Output of a DFT surrogate for materials that may not exist.

an ML model of the study of adsorption in HSE06+D4 (starting from r2SCAN+rVV10's structures) gives the (112) surface of MgZnS2 (P-4m2) an adsorption energy ΔE_S calculated with HSE06+D4 of 0.56 eV. ML-BEEF-vdW, on RPBE's structures gives PdBa₂P₃ (101̄) (P2₁/c, monoclinic) an adsorption energy ΔE_ads of CH₃ calculated with the BEEF-vdW functional of 0.69 eV. ML-RPBE gives the (001) surface of Mn2Ni4Al27 (P1) a RPBE-calculated chlorine adsorption energy ΔE_Cl* of -1.43 eV. an ML model of the study of adsorption in HSE06 (starting from r2SCAN's structures) gives Sr₂Cs₂SbP (112) (P4mm, tetragonal) a HSE06 adsorption energy of F of -1.79 eV. ML-r2SCAN meta-GGA predicts that the (210) surface of SrVTe2AsO11 (Pna21) has a r2SCAN-calculated hydrogen adsorption energy ΔE_H of -1.50 eV. ML-r2SCAN meta-GGA predicts that the (211) surface of Sc3Si2 (P4/mbm) has a r2SCAN-calculated nitrogen adsorption energy ΔE_N of -3.02 eV. ML-RPBE gives La₁₁Te₈S₈ (001) (C2, monoclinic) a RPBE-calculated nitrogen adsorption energy ΔE_N* of -0.01 eV. ML-RPBE predicts that GaLu₄N₃ (011̄8) (R3̄m, rhombohedral) has a RPBE-calculated nitrogen adsorption energy ΔE_N* of -1.06 eV.